Estimates for ideal, clean interfaces

formula; method; remark; work of separation [J m⁻²]
Pm-3m LuMg(100) on C2/c SrAl4O7(110); ML-r2SCAN+rVV10; this method failed a lab check: work of separation; 2.47
Fm-3m KCl(110) on Ama2 Sr2GeSe4(100); ML-r2SCAN+rVV10; -; 0.52